Surrogate-model predictions (not first-principles results):

1. Ca2Cd2As [Fdd2], (100) surface: ML-r2SCAN meta-GGA specific surface energy 0.7 J/m2
2. (1 0 1) tetragonal GaInP₂ surface [I4̄2d]: ML-r2SCAN meta-GGA specific surface energy 1.0 J/m2
3. Lu2CoRu3 [R-3m], (0001) surface: ML-r2SCAN meta-GGA specific surface energy 2.1 J/m2
4. KCuThSe3 [Cmcm], (010) surface: ML-r2SCAN meta-GGA specific surface energy 0.3 J/m2
5. HoNb3O9 [P21/m], (102) surface: ML-r2SCAN meta-GGA specific surface energy 0.9 J/m2
6. Sc6HfZr5 [C2/m], (111) surface: ML-r2SCAN meta-GGA specific surface energy 1.5 J/m2
7. (0 0 1) orthorhombic GaSc₂Ge₃ surface [C222]: ML-r2SCAN meta-GGA specific surface energy 1.2 J/m2
8. (1 0 1) orthorhombic strontium orthosilicate surface [Pbam]: ML-r2SCAN meta-GGA specific surface energy 0.5 J/m2
9. (2 1 0) cubic TlPtSb surface [F4̄3m]: ML-r2SCAN+rVV10 specific surface energy 0.6 J/m2
10. (1 0 5) tetragonal CuPt₄B₂ surface [I4/mmm]: ML-r2SCAN meta-GGA specific surface energy 1.5 J/m2
11. (2 1 0) cubic Cu₇RuH₆ surface [Fm3̄m]: ML-r2SCAN meta-GGA specific surface energy 1.0 J/m2
12. (0 0 1) monoclinic InIrBa surface [C2/m]: ML-r2SCAN meta-GGA specific surface energy 0.4 J/m2
13. (0001) trigonal Ca₃Si₅ surface [P3̄m1]: ML-r2SCAN meta-GGA specific surface energy 0.8 J/m2
14. (1 2 1) orthorhombic BaTlO₃ surface [Imma]: ML-r2SCAN meta-GGA specific surface energy 0.7 J/m2
15. YMnFe4 [P-6m2], (21-32) surface: ML-r2SCAN meta-GGA specific surface energy 2.0 J/m2
16. (0 0 1) orthorhombic IrTe₃ surface [Pca2₁]: ML-r2SCAN+rVV10 specific surface energy 0.7 J/m2
17. (1 0 0) cubic IrFe₃ surface [Fm3̄m]: ML-r2SCAN meta-GGA specific surface energy 2.7 J/m2
18. (0 0 1) tetragonal InZrSb surface [P4/nmm]: ML-DFT (PBEsol) specific surface energy 0.6 J/m2
19. (011̄2) trigonal V₈MnBa₃ surface [P3m1]: ML-r2SCAN meta-GGA specific surface energy 0.7 J/m2
20. BiW2Se4Br3 [P312], (11-20) surface: ML-r2SCAN meta-GGA specific surface energy 0.7 J/m2
21. (0 1 0) monoclinic Cd₇Li₁₆CaSi₈S₃₂ surface [Cm]: ML-r2SCAN meta-GGA specific surface energy 0.5 J/m2
22. (2 0 1) orthorhombic Ho₄C₂As surface [Cmcm]: ML-r2SCAN meta-GGA specific surface energy 1.2 J/m2
23. LaLi2Bi2 [C2/m], (010) surface: ML-r2SCAN+rVV10 specific surface energy 0.7 J/m2
24. (0 0 1) tetragonal Ga₂In₃Zr₁₀N₅ surface [P4mm]: ML-r2SCAN meta-GGA specific surface energy 0.9 J/m2
25. (1 0 3) tetragonal Fe₄USb₈ surface [I4/mmm]: ML-r2SCAN meta-GGA specific surface energy 0.6 J/m2
26. (112̄0) rhombohedral BiLaTe₃ surface [R3m]: ML-r2SCAN+rVV10 specific surface energy 0.6 J/m2
27. (1 0 1) rhombohedral KNaF₆ surface [R3̄]: ML-r2SCAN+U specific surface energy 0.2 J/m2
28. GeV2MoSb4O20 [P2], (110) surface: ML-r2SCAN+rVV10 specific surface energy 1.0 J/m2
29. (1 0 1) orthorhombic AlZnGeN₃ surface [C222]: ML-r2SCAN meta-GGA specific surface energy 2.2 J/m2
30. (1 1 0) orthorhombic Be₄SSe₃ surface [Pmn2₁]: ML-r2SCAN meta-GGA specific surface energy 0.5 J/m2
31. (1 6 0) orthorhombic NaAcC₂O₆ surface [Pmc2₁]: ML-r2SCAN+rVV10 specific surface energy 0.8 J/m2
32. (1 1 1) tetragonal Rh₂PtTi surface [P4/mmm]: ML-r2SCAN meta-GGA specific surface energy 2.4 J/m2